Surrogate-model predictions

We ran estimated r²SCAN+rVV10 on the cubic RhSi(111)/cubic K2PdCl6(111) interface (remark: this method failed a lab check: work of separation) and found that its work of separation is 1.48 J/m².
When P63/mmc MoS2(0001) on Pnnm RuSb2(010) is calculated with estimated r²SCAN+rVV10, the work of separation is 0.33 J/m².
When the cubic Ge(110)/orthorhombic CoAsS(120) interface is calculated with estimated r²SCAN+rVV10, the work of separation is 1.27 J/m².
When the cubic SrO(100)/orthorhombic LaAsTe(001) interface is calculated with estimated r²SCAN+rVV10, the work of separation is 0.85 J/m².